Estimated by a model fitted to DFT

- Fd-3m ScNi2(100) on Pm-3n Cr3Si(100): ML-estimated r2SCAN+rVV10 W_sep 4.14 J/m²
- Pm-3m ErMg(100) on Fm-3m RbF(100): ML-estimated r2SCAN+rVV10 (remark: this method failed a lab check: work of separation) W_sep 0.53 J/m²
- hexagonal zinc sulfide (0001)A/barium fluoride (111) interface: ML-estimated r2SCAN+rVV10 W_sep 0.6 J/m²
- ThNi2(0001)/ThRh3(100) interface: ML-estimated r2SCAN+rVV10 W_sep 4.69 J/m²
- niobium(110)/barium hexafluorosilicate (11-20) interface: ML-estimated r2SCAN+rVV10 (remark: this method failed a lab check: work of separation) W_sep 0.51 J/m²
- Ta2GaC(0001)/ZrW2(100) interface: ML-estimated r2SCAN+rVV10 W_sep 4.98 J/m²
- Ti6O(0001)/calcium carbonate (0001) interface: ML-estimated r2SCAN+rVV10 (remark: this method failed a lab check: work of separation) W_sep 1.69 J/m²
- vanadium dihydride (110)/Mg3NF3(100) interface: ML-estimated r2SCAN+rVV10 (remark: this method failed a lab check: work of separation) W_sep 1.74 J/m²
- titanium aluminide (001)/YZn(110) interface: ML-estimated r2SCAN+rVV10 W_sep 3.04 J/m²
- F-43m InSb(111)A on Fm-3m Li3Sb(111): ML-estimated r2SCAN+rVV10 W_sep 1.09 J/m²
- P63/mmc NiSb(10-11) on R-3m Ba2NF(10-14): ML-estimated r2SCAN+rVV10 (remark: this method failed a lab check: work of separation) W_sep 1.61 J/m²
- calcium(111)/Pd3Sn(111) interface: ML-estimated r2SCAN+rVV10 W_sep 2.51 J/m²
- platinum diselenide (0001)/Hf2N2S(0001) interface: ML-estimated r2SCAN+rVV10 (remark: this method failed a lab check: work of separation) W_sep 0.78 J/m²
- nickel(111)/lanthanum aluminate (10−10): ML-estimated r2SCAN+rVV10 (remark: this method failed a lab check: a work of adhesion's change between two substrates) W_sep 1.34 J/m²
- diplatinum silicide (100)/zinc orthostannate (001) [spinel (100)] interface: ML-estimated r2SCAN+rVV10 (remark: this method failed a lab check: work of separation) W_sep 1.66 J/m²
- titanium(10-11)/Ca3VN3(001) interface: ML-estimated r2SCAN+rVV10 (remark: this method failed a lab check: work of separation) W_sep 2.68 J/m²